We used a machine-learned model to estimate what the named method would give for every value below; these are not calculations or measurements. Some random noise has been added.

We report the ML-estimated r2SCAN segregation energy for Sn on the Ge sublattice at an interface site in the Zr (hcp)/Ge(111) stack (remark: an idealized interface) as about 0.09 eV.
With exchange and correlation described by ML-estimated HSE06, the association energy (energy released on pairing, with all species neutral) for the Sc_i defect paired with the O interstitial at nearest-neighbour distance in SiGe, ordered as zinc blende (the real alloy is random) is 1.2 eV.
With the ML-estimated r2SCAN functional, the interfacial work of separation for the interface between In(101) and β-YF3-type YF3(111) containing B at an areal density of 6.7 nm^-2 (remark: not checked against measurements) works out to about 0.5 J/m².
If ML-estimated HSE06 is used for Ge with substitutional Cu on the Ge site sitting right next to the Ag interstitial, the resulting neutral complex binding energy is 1.5 eV.
The entry for In(101) on B-ended aluminium diboride-type VB2(0001) with Ti at a dose of 7.2e14 cm^-2 between them (remark: not checked against measurements) records the ML-estimated r2SCAN relaxed film-substrate work of separation as 2.3 J/m².
[ML-estimated r2SCAN] The interface segregation energy for an interstitial Zr atom at an interface site in the Ir2Si (Co2Si type)/Ge(111) stack (remark: an idealized interface) is -3.67 eV.
